Estimates, from a fitted model

For each compound: ML-estimated ΔH_f [eV/atom]; ML-estimated mean atomic volume [Å³]
Y2.98Th0.02Fe5S12 = -1.24, 19.80
PuAu3 = -0.54, 19.63
UTeF4 = -3.04, 18.99
PuBi = -0.79, 32.6
Zr0.4U0.6N0.56 = -1.20, 16.64
Rb3Na(UO4)2 (P-3m1, No. 164) = -2.86, 17.29
NaCs2NpCl6 (Fm-3m) = -2.34, 31.9
USeS5 = -0.80, 24.6